- AlxGa1−xSb (x = 0.3125)/Al0.9375Ga0.0625As0.0625Sb0.9375 heterostructure, strained to GaAs (001): ML-HSE06+SOC (remark: this method failed a lab check) conduction band offset of Al0.9375Ga0.0625As0.0625Sb0.9375 with respect to Al0.3125Ga0.6875Sb -0.16 eV
- AlxGa1−xAs (x = 0.125)/AlxGa1−xP (x = 0.6875) heterostructure, strained to GaAs (001): ML-HSE06+SOC (remark: this method failed a lab check) conduction band offset of Al0.6875Ga0.3125P with respect to Al0.125Ga0.875As -0.26 eV
- InP/In0.25Al0.0625Ga0.6875As0.75Sb0.25 heterostructure, strained to InP (001): ML-HSE06+SOC (remark: this method failed a lab check) conduction band offset of In0.25Al0.0625Ga0.6875As0.75Sb0.25 with respect to InP -0.08 eV
- InAs/In0.125Ga0.875As0.125Sb0.875 heterostructure, strained to InP (001): ML-HSE06+SOC (remark: this method failed a lab check) conduction band offset of In0.125Ga0.875As0.125Sb0.875 with respect to InAs 0.86 eV
- GaAs/AlAs1−xSbx (x = 0.375) heterostructure, strained to In0.125Al0.875Sb (110): ML-HSE06+SOC (remark: this method failed a lab check) conduction band offset of AlAs0.625Sb0.375 with respect to GaAs 1.07 eV
- AlxGa1−xN (x = 0.25)/MgxZn1−xO (x = 0.1875) heterostructure, strained to GaN (0001): ML-HSE06+SOC (remark: this method failed a lab check) conduction band offset of Mg0.1875Zn0.8125O with respect to Al0.25Ga0.75N -0.42 eV
- GaAs1−xPx (x = 0.875)/In0.25Al0.75As0.25P0.75 heterostructure, strained to GaAs (001): ML-HSE06+SOC (remark: this method failed a lab check) conduction band offset of In0.25Al0.75As0.25P0.75 with respect to GaAs0.125P0.875 -0.08 eV
- Ge/In0.3125Ga0.6875P0.875Sb0.125 heterostructure, strained to GaAs (001): ML-HSE06+SOC (remark: this method failed a lab check) conduction band offset of In0.3125Ga0.6875P0.875Sb0.125 with respect to Ge 0.23 eV
- CdTe/AlAs1−xSbx (x = 0.8125) heterostructure, strained to InAs0.9375Sb0.0625 (001): ML-HSE06+SOC (remark: this method failed a lab check) conduction band offset of AlAs0.1875Sb0.8125 with respect to CdTe 0.39 eV
- InxAl1−xAs (x = 0.125)/Al0.6875Ga0.3125As0.625P0.375 heterostructure, strained to GaAs (001): ML-HSE06+SOC (remark: this method failed a lab check) conduction band offset of Al0.6875Ga0.3125As0.625P0.375 with respect to In0.125Al0.875As -0.05 eV
- Al0.5625Ga0.4375As0.8125Sb0.1875/GaAs1−xPx (x = 0.9375) heterostructure, strained to AlP0.8125Sb0.1875 (001): ML-HSE06+SOC (remark: this method failed a lab check) conduction band offset of GaAs0.0625P0.9375 with respect to Al0.5625Ga0.4375As0.8125Sb0.1875 -0.05 eV
- InxGa1−xAs (x = 0.25)/GaP heterostructure, strained to InP (001): ML-HSE06+SOC (remark: this method failed a lab check) conduction band offset of GaP with respect to In0.25Ga0.75As 0.29 eV
- InxGa1−xAs (x = 0.4375)/AlxGa1−xSb (x = 0.8125) heterostructure, strained to GaP (001): ML-HSE06+SOC (remark: this method failed a lab check) conduction band offset of Al0.8125Ga0.1875Sb with respect to In0.4375Ga0.5625As -0.06 eV
- GaAs0.375Sb0.625/GaSb on In0.6875Ga0.3125P(001): ML-HSE06+SOC (remark: this method failed a lab check) conduction band offset of GaSb with respect to GaAs0.375Sb0.625 0.10 eV
- In0.1875Ga0.8125As0.25Sb0.75/GaAs1−xSbx (x = 0.625) heterostructure, strained to InAs (001): ML-HSE06+SOC (remark: this method failed a lab check) conduction band offset of GaAs0.375Sb0.625 with respect to In0.1875Ga0.8125As0.25Sb0.75 -0.04 eV
- Hg0.0625Cd0.125Mg0.8125S0.3125Te0.6875/ZnxMg1−xTe (x = 0.3125) heterostructure, strained to Zn0.3125Mg0.6875Te (001): ML-HSE06+SOC (remark: this method failed a lab check) conduction band offset of Zn0.3125Mg0.6875Te with respect to Hg0.0625Cd0.125Mg0.8125S0.3125Te0.6875 0.55 eV